Provenance: each value below was estimated by a machine-learned model emulating the named method, and none was calculated or measured. Some random noise has been added.

If you need the binding energy (cost of moving the two defects far apart, all species neutral) for one Ru atom in place of a host Mo atom adjacent to Ru substituting for Mo in monolayer MoS2, ML-HSE06 gives 1.0 eV.
For reference, the ML-r2SCAN work of adhesion (energy per area to part the interface into relaxed surfaces, leaving the impurity where the energy is lower) for the Sb(0001)-on-Re-ended rhenium diboride-type ReB2(0001) interface carrying N at an areal density of 9.5 nm^-2 (remark: not checked against measurements) is about 0.4 J/m².
We report the ML-r2SCAN+rVV10 relaxed separation work (lower of the values for leaving the impurity on the film or on the substrate) for Pd(111)/BeAl2O4(100) (olivine structure) with an amount of Cl equivalent to 1/3 ML between film and substrate (remark: this method failed a lab check: a work of adhesion's change between two substrates) as 1.0 J/m².
For B on the Si sublattice at the amorphous Y0.8Sr0.2O1.4/Si(001) interface (remark: an idealized interface; a learned potential made the glass), the interface segregation energy (referenced to the dopant inside the semiconductor, negative if the best interface site attracts it) expected from ML-r2SCAN is -0.6 eV.
System: the defect in germanium made by adding the Ti interstitial to a vacancy with two S on neighbouring lattice sites; functional: ML-HSE06; attachment energy (one extra neutral interstitial joining a neutral cluster, positive if bound): about 2.69 eV.
For the interfacial work of separation (both surfaces relaxed, impurity retained by the one that binds it more strongly) of Sn(100) on CuAl2-type Ni2B(101) with 6.3e14 atoms/cm² of O between them (remark: this method has passed no lab check, and failed one on pairs that react), ML-r2SCAN+rVV10 yields about 1.1 J/m².
The ML-r2SCAN functional places the segregation energy (final minus initial energy as the dopant leaves the semiconductor interior for the best interface site) for a substitutional Se atom where Ru2Si (Co2Si type) meets SiGe(110) (remark: an idealized interface) at -2.5 eV.
For Si (Fd-3m) with Sn on the Si sublattice sitting right next to an interstitial vanadium atom, we find the ML-HSE06 pairing energy (isolated neutral defects minus neutral pair, positive if bound) to be about 1.0 eV.
With exchange and correlation described by ML-r2SCAN+rVV10, the impurity-modified work of separation for Mo2C(111) (ζ-Fe2N structure) covered first with an amount of B equivalent to 2/3 ML and then with Re(0001) (remark: this method has passed no lab check, and failed one on pairs that react) is 4.7 J/m².
